| Compound | Symmetry | Method | Result |
|---|---|---|---|
| Ca4La4O11 | Pmma | ML-DFT (r2SCAN) | electronic contribution to the dielectric constant from r2SCAN 3.95 |
| Ta5B6 deposited on O-terminated diamond (110) | - | ML-DFT (r2SCAN) | specific interfacial energy -1.80 J/m2 |